Surrogate-model predictions

m-zirconium(IV) oxide, Mg–Ca complex (Mg(Zr)–Ca(Zr)) by ML-estimated HSE06 hybrid DFT => pairing energy (Ca(Zr)^2- + Mg(Zr)^0 → (Ca(Zr)-Mg(Zr))^2-, positive means attraction) 0.81 eV
rock salt magnesium monoxide, Zn–Ga complex (Zn(Mg)–Ga(Mg)) by ML-predicted HSE06 hybrid DFT => pairing energy (Ga(Mg)^+ + Zn(Mg)^0 → (Ga(Mg)-Zn(Mg))^+, positive means attraction) 0.09 eV
4H-carborundum, Cr–S complex (Cr(i)–S(C)) by ML-HSE06 hybrid DFT => pairing energy (S(C)^+ + Cr(i)^0 → (S(C)-Cr(i))^+, positive means attraction) 1.06 eV
CaF2 [Fm-3m], Sb on Ca's site next to interstitial Co by ML-estimated HSE06 hybrid DFT => pairing energy (Sb(Ca)^2- + Co(i)^- → (Sb(Ca)-Co(i))^3-, positive means attraction) 1.08 eV
m-hafnium(IV) oxide, Na–B complex (Na(Hf)–B(Hf)) by ML-estimated HSE06 hybrid DFT => pairing energy (Fermi level at the conduction band minimum, positive means attraction) -0.47 eV
antiferrodistortive strontium titanium trioxide, Ti–Si complex (Ti(i)–Si(O)) by estimated HSE06 hybrid DFT => pairing energy (Si(O)^2- + Ti(i)^4+ → (Si(O)-Ti(i))^2+, positive means attraction) 1.14 eV
rhombohedral lanthanum aluminium oxide [R-3c], Ti–Nb complex (Ti(La)–Nb(Al)) by surrogate HSE06 hybrid DFT => pairing energy (Nb(Al)^+ + Ti(La)^0 → (Nb(Al)-Ti(La))^+, positive means attraction) 0.44 eV
cuprite red copper oxide, Na–Ba complex (Na(Cu)–Ba(Cu)) by ML-estimated HSE06 hybrid DFT => pairing energy (neutral pair from neutral constituents, positive means attraction) 0.16 eV
diamond cubic Si [Fd-3m], Cl on Si's site next to interstitial Co by estimated HSE06 hybrid DFT => pairing energy (Cl(Si)^0 + Co(i)^0 → (Cl(Si)-Co(i))^0, positive means attraction) 1.33 eV
cubic diamond (carbon), Co–S complex (Co(i)–S(C)) by ML-estimated HSE06 hybrid DFT => pairing energy (S(C)^2+ + Co(i)^+ → (S(C)-Co(i))^3+, positive means attraction) -2.7 eV
ZB gallium monoarsenide, Hf–Ge complex (Hf(Ga)–Ge(Ga)) by ML-predicted HSE06 hybrid DFT => pairing energy (Ge(Ga)^+ + Hf(Ga)^+ → (Ge(Ga)-Hf(Ga))^2+, positive means attraction) -0.27 eV
wurtzite gallium mononitride, Mn–Mn complex (Mn(Ga)–Mn(Ga)) by ML-HSE06 hybrid DFT => pairing energy (Mn(Ga)^+ + Mn(Ga)^+ → (Mn(Ga)-Mn(Ga))^2+, positive means attraction) 0.15 eV
cubic indium monophosphide [F-43m], P–La complex (P(i)–La(In)) by ML-predicted HSE06 hybrid DFT => pairing energy (neutral pair from neutral constituents, positive means attraction) 0.27 eV
tetragonal germanium(IV) oxide, K–As complex (K(Ge)–As(Ge)) by estimated HSE06 hybrid DFT => pairing energy (As(Ge)^+ + K(Ge)^0 → (As(Ge)-K(Ge))^+, positive means attraction) 0.73 eV
monoclinic hafnium zirconate [Pc], Ti–Al complex (Ti(Zr)–Al(Hf)), ordered alloy by estimated HSE06 hybrid DFT => pairing energy (neutral pair from neutral constituents, positive means attraction) 0.18 eV
2H-moly disulfide, Si–Nb complex (Si(Mo)–Nb(Mo)) by ML-predicted HSE06 hybrid DFT => pairing energy (Fermi level in the middle of the gap, positive means attraction) -0.38 eV
beta-Ga2O3 [C2/m], Li on Ga's site next to Mo on Ga's site by surrogate HSE06 hybrid DFT => pairing energy (Li(Ga)^2- + Mo(Ga)^0 → (Li(Ga)-Mo(Ga))^2-, positive means attraction) 0.11 eV
monoclinic indium gallium zinc oxide [P2/m], Ga–As complex (Ga(Zn)–As(Zn)), ordered alloy by ML-HSE06 hybrid DFT => pairing energy (neutral pair from neutral constituents, positive means attraction) -0.25 eV
cubic boron monoarsenide [F-43m], Li–Li complex (Li(i)–Li(i)) by ML-HSE06 hybrid DFT => pairing energy (Li(i)^+ + Li(i)^+ → (Li(i)-Li(i))^2+, positive means attraction) -0.33 eV
zinc-blende GaP [F-43m], O on P's site next to interstitial Ga by estimated HSE06 hybrid DFT => pairing energy (neutral pair from neutral constituents, positive means attraction) 2.78 eV
zircon-type hafnium(IV) silicate, La–C complex (La(Hf)–C(Hf)) by estimated HSE06 hybrid DFT => pairing energy (C(Hf)^4- + La(Hf)^- → (C(Hf)-La(Hf))^5-, positive means attraction) -0.65 eV
wurtzite zinc monoxide [P63mc], Na–Ga complex (Na(Zn)–Ga(O)) by surrogate HSE06 hybrid DFT => pairing energy (Ga(O)^3+ + Na(Zn)^- + h⁺ → (Ga(O)-Na(Zn))^3+, positive means attraction) 2.89 eV
zinc-blende ZnS [F-43m], interstitial H next to interstitial K by estimated HSE06 hybrid DFT => pairing energy (neutral pair from neutral constituents, positive means attraction) 2.64 eV
zinc blende boron nitride, Y–Be complex (Y(B)–Be(B)) by surrogate HSE06 hybrid DFT => pairing energy (Be(B)^- + Y(B)^0 → (Be(B)-Y(B))^-, positive means attraction) -0.12 eV
sapphire (aluminum(III) oxide), Zr–S complex (Zr(Al)–S(O)) by ML-predicted HSE06 hybrid DFT => pairing energy (neutral pair from neutral constituents, positive means attraction) 0.31 eV
cassiterite (tin(IV) oxide), In–B complex (In(Sn)–B(Sn)) by ML-predicted HSE06 hybrid DFT => pairing energy (Fermi level at the valence band maximum, positive means attraction) 0.79 eV
α-quartz silicon(IV) oxide [P3221], Ge–Ga complex (Ge(Si)–Ga(O)) by ML-estimated HSE06 hybrid DFT => pairing energy (Fermi level in the middle of the gap, positive means attraction) 1.03 eV
zinc blende aluminium arsenide, Ge–B complex (Ge(Al)–B(Al)) by ML-predicted HSE06 hybrid DFT => pairing energy (Fermi level at the valence band maximum, positive means attraction) 0.01 eV
2H-tungsten(IV) selenide, vacancy–Sb complex (V(Se)–Sb(W)) by ML-predicted HSE06 hybrid DFT => pairing energy (Sb(W)^- + V(Se)^0 → (Sb(W)-V(Se))^-, positive means attraction) 0.35 eV
zinc blende ZnSe [F-43m], Sr–F complex (Sr(Zn)–F(Se)) by ML-HSE06 hybrid DFT => pairing energy (F(Se)^- + Sr(Zn)^0 → (F(Se)-Sr(Zn))^-, positive means attraction) 0.99 eV
cubic Y2O3 [Ia-3], Ag on Y's site next to a vacancy of O by ML-estimated HSE06 hybrid DFT => pairing energy (Ag(Y)^2- + V(O)^0 → (Ag(Y)-V(O))^2-, positive means attraction) 0.96 eV
wurtzite AlN [P63mc], C on N's site next to interstitial N by surrogate HSE06 hybrid DFT => pairing energy (C(N)^+ + N(i)^3+ → (C(N)-N(i))^4+, positive means attraction) 3.15 eV